Crystal, Theory, Remark, Electron injection barrier [eV]
rhombohedral Sb (01-15) contact on β-TeO3 (12-32), ML-r2SCAN+rVV10 with HSE06 band edges, this method failed a lab check, -0.21
tetragonal TaO2 (100) contact on cubic CsAu (110), ML-r2SCAN+rVV10 with HSE06 band edges, this method failed a lab check, -0.04
cubic YMg (100) contact on rhombohedral NaInS2 (10-14), ML-r2SCAN+rVV10 with HSE06 band edges, this method failed a lab check, 0.12
bcc V (110) contact on cubic RuGe (100), ML-r2SCAN+rVV10 with HSE06 band edges, this method failed a lab check, 0.34
"MAX-phase Ti2AlN (0001) contact on α-Mg3Sb2 (01-11), fit 2", ML-r2SCAN+rVV10 with HSE06 band edges, this method failed a lab check, -0.20
"fluorite-type NiSi2 (110) contact on cubic LiI (100), fit 2", ML-r2SCAN+rVV10 with HSE06 band edges, this method failed a lab check, 3.07
tetragonal HfH2 (101) contact on rhombohedral LaCuO2 (01-12), ML-r2SCAN+rVV10 with HSE06 band edges, this method failed a lab check, 1.04
P63/mmc Tl(0001) on Fddd Ag2SeO4(111), ML-r2SCAN+rVV10 with HSE06 band edges, this method failed a lab check, 0.28